Estimated by a model fitted to DFT

At the ML-HSE06 level, Ca at an Y site next to substitutional Mg on the Y sublattice in bixbyite Y2O3 shows a binding energy associated with Ca_Y(-1) + Mg_Y(0) → Ca_Y–Mg_Y(-1) of 0.23 eV.
According to surrogate HSE06, a Ni interstitial beside Li substituting for In in zinc-blende InP has a binding energy with the Fermi level at mid-gap of 1.34 eV.
According to ML-HSE06, the C-on-N substitution as a nearest neighbour of the B_Si substitutional defect in β-Si3N4 has a complex binding energy for total charge 0 of 1.58 eV.
At the surrogate HSE06 level, indium on the tin site next to tungsten replacing a tin atom in tetragonal SnO shows an energy lowering upon pairing, In_Sn(-1) + W_Sn(+2) → In_Sn–W_Sn(+1) of 0.47 eV.
According to surrogate HSE06, the nearest-neighbour pair of the Hf_Si substitutional defect and the N interstitial in α-quartz SiO2 in P3221 has an energy gain upon Hf_Si(0) + N_i(+2) → Hf_Si–N_i(+2) of 0.53 eV.
At the surrogate HSE06 level, a nearest-neighbor pair of an extra, interstitial H atom and a Ti atom occupying a W site in 2H-WS2 shows a fixed-charge binding energy for Ti_W(-1) + H_i(+1) → Ti_W–H_i(0) of 0.93 eV.
According to estimated HSE06, Sr substituting for Zn directly beside substitutional Nb on the Ga site in crystalline InGaZnO4, with Ga and Zn ordered in rows has a binding energy (positive if they attract) (Fermi level at the valence band's top) of -0.06 eV.
According to ML-estimated HSE06, the first-neighbour pair formed by a vacant Ga site and La substituting for Ga in zinc-blende GaAs has a binding energy of the complex formed via La_Ga(0) + v_Ga(0) → La_Ga–v_Ga(0) of 0.66 eV.
At the estimated HSE06 level, the Al_Si-Fe_i pair in 3C-SiC in F-43m shows a binding energy (positive if they attract) (between neutral defects) of 2.52 eV.
At the ML-predicted HSE06 level, an interstitial Cl atom in the first coordination shell of the C-on-Ga substitution in wurtzite GaN shows a charge-neutral pair binding energy of 3.02 eV.
According to ML-HSE06, the Se_Si substitutional defect as a nearest neighbour of As occupying one Si site in zinc-blende SiGe in F-43m (an ordered alloy) has a binding energy at E_F = the conduction band's bottom of 0.22 eV.
At the ML-predicted HSE06 level, one Lu atom in place of a host Hf atom adjacent to a single Na atom replacing Hf in HfO2 in Pca21 shows a binding energy associated with Lu_Hf(-1) + Na_Hf(+1) → Lu_Hf–Na_Hf(0) of 0.67 eV.
According to ML-predicted HSE06, Pd occupying one Si site paired with S substituting for Si at nearest-neighbour distance in diamond cubic Si in Fd-3m has a fixed-charge binding energy (q = +2) of 1.24 eV.
According to surrogate HSE06, a complex of Zn replacing an Al atom and an extra, interstitial Mn atom in zinc-blende AlAs has a binding energy of the neutral pair of 2.08 eV.
At the surrogate HSE06 level, a complex of sodium substituting for tin and substitutional rhenium on the tin sublattice in rutile SnO2 in P42/mnm shows a binding energy (Fermi level at the conduction band's bottom) of 2.3 eV.
According to ML-estimated HSE06, an iron interstitial beside a Cr_i interstitial in C in Fd-3m has a binding energy (positive if they attract) (Fermi level at the conduction band's bottom) of 2.28 eV.
According to estimated HSE06, an extra, interstitial Na atom beside substitutional Zr on the Be sublattice in alpha-BeO has a binding energy (positive if they attract) (Fermi level at the valence band's top) of -1.31 eV.
At the estimated HSE06 level, a nearest-neighbor pair of interstitial hydrogen and interstitial iron in β-Ga2O3 shows a binding energy (positive if they attract) (Fermi level at the conduction band's bottom) of 0.31 eV.
According to ML-estimated HSE06, titanium in place of one magnesium atom paired with an extra, interstitial nitrogen atom in MgO in Fm-3m has a binding energy of the neutral pair of 3.21 eV.
According to ML-predicted HSE06, the Li_Zr-P_Zr complex in ZrSiO4 in I41/amd has a binding energy for E_F pinned at mid-gap of 1.23 eV.
At the ML-HSE06 level, Ag on Zn's site next to P on O's site in wurtzite ZnO shows a pair binding energy (Ag_Zn(+1) + P_O(+1) → Ag_Zn–P_O(+2)) of 2.24 eV.
At the ML-estimated HSE06 level, interstitial Li next to an extra, interstitial Mn atom in zinc-blende GaP shows a binding energy of the neutral pair of 0.63 eV.
At the surrogate HSE06 level, Al substituting for Mo next to substitutional N on the S site in bulk 2H-MoS2 shows a binding energy (attraction positive) for Al_Mo(-1) + N_S(-1) → Al_Mo–N_S(-2) of -0.07 eV.
At the estimated HSE06 level, the first-neighbour pair formed by the Ag_Zn substitutional defect and an interstitial F atom in sphalerite (ZnS) shows a complex binding energy for total charge +1 of 0.27 eV.
According to ML-predicted HSE06, Hf substituting for B beside a C atom occupying a N site in BN in F-43m has a binding energy (attraction positive) for C_N(-1) + Hf_B(+1) → C_N–Hf_B(0) of 0.83 eV.
According to ML-predicted HSE06, substitutional P on the Si site immediately neighbouring the Ge_Si substitutional defect in sinoite (Si2N2O) has an association energy for Ge_Si(0) + P_Si(-1) → Ge_Si–P_Si(-1) of 0.8 eV.
At the surrogate HSE06 level, an extra, interstitial lithium atom beside a Zn_Ti substitution in anatase (TiO2) shows a binding energy, neutral complex from neutral partners of 2.85 eV.
According to ML-HSE06, the C_La-Mo_La pair in hexagonal La2O3 has a pair binding energy at total charge -4 of 1.52 eV.
According to ML-predicted HSE06, the H_i-Ni_i complex in wurtzite AlN in P63mc has a binding energy of the complex formed via H_i(-1) + Ni_i(0) → H_i–Ni_i(-1) of 0.39 eV.
At the estimated HSE06 level, the P_O-V_O complex in theta-Al2O3 shows an energy gain upon P_O(+3) + v_O(+2) → P_O–v_O(+5) of -2.15 eV.
According to estimated HSE06, the Ca_Ge-V_O pair in alpha-quartz GeO2 in P3121 has a neutral-state association energy of 4.19 eV.
At the ML-estimated HSE06 level, a complex of a F atom occupying an O site and a Li_Zr substitution in HfZrO4 in Pc (an ordered alloy) shows a neutral complex dissociation energy of 5.02 eV.